Provenance: each value below was estimated by a machine-learned model emulating the named method, and none was calculated or measured. Some random noise has been added.

With exchange and correlation described by surrogate HSE06, the binding energy (separated minus paired, all defects neutral) for Br on the F sublattice directly beside an extra Cu atom between lattice sites in fluorite CaF2 is 0.3 eV.
Method: surrogate HSE06; property: pair stabilization energy (energy saved by combining two neutral defects into a neutral complex); structure: a single Sb atom replacing In directly beside the V_Ga defect in InGaAs2; value: 1.9 eV.
The surrogate HSE06 prediction for the binding energy (neutral pair relative to its separate neutral parts, positive if bound) of interstitial C next to interstitial Cu in bulk hexagonal BN is 4.40 eV.
Next is the nearest-neighbour configuration of an adsorbed vanadium atom and a vacancy left by a missing Mo atom in monolayer MoSe2, where surrogate HSE06 puts the complex binding energy (sum of the two neutral formation energies minus that of the neutral pair) at 5.9 eV.
For Cl occupying one S site as a nearest neighbour of Li substituting for W in WS2 (P63/mmc), the surrogate HSE06 pair binding energy (energy of the isolated neutral defects minus that of the neutral pair) is about 2.12 eV.
Applied to Ti on the Ga sublattice as a nearest neighbour of the Pt_i defect in GaAs, surrogate HSE06 gives the association energy (energy released on pairing, with all species neutral) as about 0.8 eV.
Surrogate HSE06 binding energy for a single O interstitial and the Ta_i defect in adjacent positions in the ZnO (P63mc) lattice (remark: all defects neutral): 4.72 eV.
For an extra Cl atom between lattice sites and substitutional Ga on the Si site side by side in HfSiO4 (I41/amd), we find the surrogate HSE06 binding energy (separated minus paired, all defects neutral) to be 2.3 eV.
Checked the surrogate HSE06 pair binding strength (energy by which the neutral pair lies below its separate neutral constituents) for quartz-type GeO2 containing a single H interstitial and P substituting for O as nearest neighbours and got 2.7 eV.
The surrogate HSE06 binding energy (cost of moving the two defects far apart, all species neutral) for an interstitial Na atom directly beside the Co interstitial in LaAlO3 is 1.0 eV.
For a system consisting of Ni at an interstitial site and interstitial Zn side by side in Si2N2O (Cmc21), the surrogate HSE06 neutral-state binding energy is 1.41 eV.
Property: binding energy (energy released when two neutral defects form a neutral pair); system: a complex of one Pt atom in place of a host B atom and O on the N sublattice at nearest-neighbour separation in cubic BN; surrogate HSE06 value: about 1.2 eV.
